{"formula": "Sr3Y2ZnMoO10", "sg": "P-1", "xc": "ML-r2SCAN with spin–orbit coupling", "spin-splitting coefficient α for conduction electrons [eV Å]": 0.0000}
{"formula": "Li3Fr2I5", "sg": "C2/m, no. 12", "xc": "ML-r2SCAN with spin–orbit coupling", "spin-splitting coefficient α for conduction electrons [eV Å]": 0.0000}
{"formula": "Sr5Br8Cl2", "sg": "P4/n, no. 85", "xc": "ML-r2SCAN with spin–orbit coupling", "spin-splitting coefficient α for conduction electrons [eV Å]": 0.0000}
{"formula": "TaIO6", "sg": "R-3, no. 148", "xc": "ML-r2SCAN with spin–orbit coupling", "spin-splitting coefficient α for conduction electrons [eV Å]": 0.0000}
{"formula": "LiCs2SbBr6", "sg": "Fm-3m, no. 225", "xc": "ML-r2SCAN with spin–orbit coupling", "spin-splitting coefficient α for conduction electrons [eV Å]": 0.0000}
{"formula": "Y4Mn3Se9", "sg": "P21/c, no. 14", "xc": "ML-r2SCAN with spin–orbit coupling", "spin-splitting coefficient α for conduction electrons [eV Å]": 0.0000}
{"formula": "SrBaGeS3", "sg": "Pnma, no. 62", "xc": "ML-r2SCAN with spin–orbit coupling", "spin-splitting coefficient α for conduction electrons [eV Å]": 0.0000}
{"formula": "C16H13NO3S", "sg": "P-1, no. 2", "xc": "ML-r2SCAN with spin–orbit coupling", "spin-splitting coefficient α for conduction electrons [eV Å]": 0.0000}